Ti₃Al deposited on a-Al₂O₃; ML-r²SCAN (remark: a learned potential made the glass; this method failed a lab check); effective work function: 3.74 eV
crystalline W₃TiN₄ deposited on a-Al₂O₃; ML-r²SCAN (remark: a learned potential made the glass; this method failed a lab check); effective work function: 5.09 eV